Estimates from a network trained on simulations for possibly hypothetical materials:

With ML-r2SCAN+rVV10, we obtain for Zn(0001) on SrHfO3(001) (orthorhombic perovskite structure) (remark: this method failed a lab check) an ideal work of separation of 0.83 J/m2.
With ML-r2SCAN+rVV10, we obtain for Pt3Sn (111) deposited on rhombohedral trifluoride-type AlF3 (01−12) (remark: this method failed a lab check) an ideal work of separation of 0.34 J/m2.
With ML-r2SCAN+rVV10, we obtain for CoAl (110) deposited on W5Si3-type W5Si3 (101) (remark: this method failed a lab check) an ideal work of separation of 3.98 J/m2.
Calculations on Pt(001) on PbF2(111) (fluorite structure) with ML-r2SCAN+rVV10 (remark: this method failed a lab check) yield an ideal work of separation of 0.84 J/m2.
With ML-r2SCAN+rVV10, we obtain for Rh (001) deposited on orthorhombic perovskite-type SrHfO3 (001) (remark: this method failed a lab check) an ideal work of separation of 1.80 J/m2.
Calculations on Ba (110) deposited on Sr-terminated cubic perovskite-type SrVO3 (001) with ML-r2SCAN+rVV10 (remark: this method failed a lab check) yield an ideal work of separation of 1.08 J/m2.
With ML-r2SCAN+rVV10, we obtain for Mo (110) deposited on ZrO2-terminated cubic perovskite-type BaZrO3 (001) (remark: this method failed a lab check) an ideal work of separation of 1.62 J/m2.
With ML-r2SCAN+rVV10, we obtain for Ti (0001) deposited on orthorhombic perovskite-type SrHfO3 (001) (remark: this method failed a lab check) an ideal work of separation of 2.42 J/m2.